Machine-learning estimates, not calculations

{"compound": "monoclinic hafnium(IV) oxide", "system": "boron-arsenic pair (B_Hf–As_O)", "method": "ML-estimated HSE06", "remark": "shallow levels aren't counted", "(4+/2+) transition level above the valence band [eV]": 2.04}
{"compound": "α-quartz silicon(IV) oxide", "space_group": "P3221", "system": "potassium-calcium pair (K_i–Ca_Si)", "method": "ML-predicted HSE06", "remark": "shallow levels aren't counted", "(+/0) donor level above the valence band [eV]": 1.93}
{"compound": "monoclinic hafnium zirconate", "space_group": "Pc", "system": "lanthanum-calcium pair (La_Zr–Ca_Hf), an ordered alloy", "method": "ML-estimated HSE06", "remark": "shallow levels aren't counted", "(+/0) donor level above the valence band [eV]": 0.66}
{"compound": "4H-carborundum", "space_group": "P63mc", "system": "titanium-silver pair (Ti_Si–Ag_C)", "method": "ML-predicted HSE06", "remark": "shallow levels aren't counted", "(2-/3-) triple acceptor level above the valence band [eV]": 2.79}